Estimated by a model fitted to DFT

compound & functional & remark & work of separation [J/m²] \\
\hline
orthorhombic YGe$_3$(001)/trigonal Mg$_3$Sb$_2$(0001) & ML-estimated r²SCAN+rVV10 & this method failed a lab check: work of separation & 1.11 \\